Surrogate-model predictions

tetragonal TiH2 (101)/cubic FeCo (110) by surrogate r2SCAN+rVV10 -> work of separation 3.45 J/m^2
I4/mmm La2BiO2(101) on I4/mmm TaNi2(110) by surrogate r2SCAN+rVV10 -> work of separation 2.31 J/m^2
orthorhombic YGe (001)/hexagonal PtSn (10-10) by surrogate r2SCAN+rVV10 -> work of separation 1.97 J/m^2
Fm-3m Au(110) on Im-3m Ra(110) by surrogate r2SCAN+rVV10 -> work of separation 2.39 J/m^2
P63/mmc Ti(0001) on P42/mnm NiF2(101) by surrogate r2SCAN+rVV10 (remark: this method failed a lab check: work of separation) -> work of separation 1.91 J/m^2
hexagonal ZrNi3 (10-11)/tetragonal CaMoO4 (112) by surrogate r2SCAN+rVV10 (remark: this method failed a lab check: work of separation) -> work of separation 1.72 J/m^2
sulvanite-type Cu3VSe4 (100)/cubic C (100) by surrogate r2SCAN+rVV10 -> work of separation 1.35 J/m^2
cubic InSb (110)/orthorhombic P (010) by surrogate r2SCAN+rVV10 -> work of separation 0.25 J/m^2
CuAu-I-type MnPt (001)/rhombohedral NaYS2 (0001) by surrogate r2SCAN+rVV10 (remark: this method failed a lab check: work of separation) -> work of separation 0.68 J/m^2
cubic Ir (100)/orthorhombic PbBr2 (001) by surrogate r2SCAN+rVV10 (remark: this method failed a lab check: work of separation) -> work of separation 1.25 J/m^2
cubic YSe (100)/cubic CaSe (100) by surrogate r2SCAN+rVV10 (remark: this method failed a lab check: work of separation) -> work of separation 1.16 J/m^2
MgCu2-type ScNi2 (111)/C54 RuAl2 (101) by surrogate r2SCAN+rVV10 (remark: this method failed a lab check: work of separation) -> work of separation 4.24 J/m^2